At the ML-r2SCAN meta-GGA level, C8H17B10NO in P2_1, no. 4 shows an IR intensity of the most intense mode of 964 km/mol.
At the ML-r2SCAN meta-GGA level, N4SiZn4 in Pnma, no. 62 shows an IR intensity of the most intense mode of 1302 km/mol.
At the ML-r2SCAN meta-GGA level, BaSiV2O8 in P21 shows an IR intensity of the most intense mode of 1913 km/mol.
At the ML-r²SCAN+rVV10 and r²SCAN level, C6H16ClN in P31c, no. 159 shows an IR intensity of the most intense mode of 1047 km/mol.
According to ML-r2SCAN meta-GGA, Cd2Cs3Pb2Rb in Pm, no. 6 has an IR intensity of the most intense mode of 130 km/mol.
At the ML-r2SCAN meta-GGA level, GaSbSe3 in Cmc21 shows an IR intensity of the most intense mode of 356 km/mol.
At the ML-r2SCAN meta-GGA level, CdPSbSn in Cc, no. 9 shows an IR intensity of the most intense mode of 236 km/mol.
According to ML-r2SCAN meta-GGA, Sr3TaN3 in Cmcm has an IR intensity of the most intense mode of 1603 km/mol.
At the ML-r²SCAN and HSE06 level, B3NbO24Pb12V2 in R3, no. 146 shows an IR intensity of the most intense mode of 6923 km/mol.
According to ML-r²SCAN+rVV10 and r²SCAN, Bi4Cs5Na6 in Pm, no. 6 has an IR intensity of the most intense mode of 230 km/mol.
At the ML-r²SCAN+U and HSE06 level, Cs2Fe2SeS3O16 in P1 shows an IR intensity of the most intense mode of 3044 km/mol.
At the ML-PBEsol+U level, HfMn2O3 in P-3m1, no. 164 shows an IR intensity of the most intense mode of 2105 km/mol.
According to ML-r²SCAN and HSE06, Gd7La7Mo2O24 in P2_1, no. 4 has an IR intensity of the most intense mode of 3310 km/mol.
At the ML-r2SCAN meta-GGA level, LiAcTiO4 in C2/m shows an IR intensity of the most intense mode of 1401 km/mol.
At the ML-r2SCAN meta-GGA level, Ag2S2Sr in Pnma, no. 62 shows an IR intensity of the most intense mode of 329 km/mol.
At the ML-r²SCAN+U and HSE06 level, Ca2Mn3O8 in C2/m, no. 12 shows an IR intensity of the most intense mode of 2505 km/mol.
According to ML-r²SCAN and HSE06, AgF5Pd in Pbcm, no. 57 has an IR intensity of the most intense mode of 461 km/mol.
At the ML-r2SCAN meta-GGA level, Sc3BiO6 in Cmc21 shows an IR intensity of the most intense mode of 1692 km/mol.
At the ML-r²SCAN+rVV10 and r²SCAN level, Cs2O4W in Pnma, no. 62 shows an IR intensity of the most intense mode of 668 km/mol.
According to ML-r²SCAN+U and HSE06, FMn2O3 in Cmcm, no. 63 has an IR intensity of the most intense mode of 1840 km/mol.
According to ML-r2SCAN meta-GGA, As2NiRuTi2 in I-42d, no. 122 has an IR intensity of the most intense mode of 1498 km/mol.
At the ML-r2SCAN meta-GGA level, Bi2F4O in C2/c, no. 15 shows an IR intensity of the most intense mode of 591 km/mol.
According to ML-r²SCAN+U and HSE06, Mo2O11V2 in Pmmn, no. 59 has an IR intensity of the most intense mode of 8584 km/mol.
At the ML-r²SCAN+rVV10 and HSE06 level, KGdSiS4 in P-1 shows an IR intensity of the most intense mode of 470 km/mol.
At the ML-r2SCAN meta-GGA level, CdO6SiTe in P312, no. 149 shows an IR intensity of the most intense mode of 3187 km/mol.
According to ML-r2SCAN meta-GGA, B6HfO18Ra7 in R-3, no. 148 has an IR intensity of the most intense mode of 7024 km/mol.
At the ML-r2SCAN meta-GGA level, Lu5Nd11O24 in P1 shows an IR intensity of the most intense mode of 3794 km/mol.
According to ML-r²SCAN+U and HSE06, F3NiRb in P6_3/mmc, no. 194 has an IR intensity of the most intense mode of 312 km/mol.
At the ML-r²SCAN+rVV10 and r²SCAN level, Cd6SnP2Se2S10 in P-1 shows an IR intensity of the most intense mode of 1006 km/mol.
According to ML-r2SCAN meta-GGA, B3Ba5IO9 in C222_1, no. 20 has an IR intensity of the most intense mode of 3242 km/mol.
According to ML-r²SCAN+U and HSE06, Fr2WF6 in I4/mmm has an IR intensity of the most intense mode of 1172 km/mol.
According to ML-r²SCAN+U+rVV10 and HSE06, Co5Na2O10 in P1, no. 1 has an IR intensity of the most intense mode of 2283 km/mol.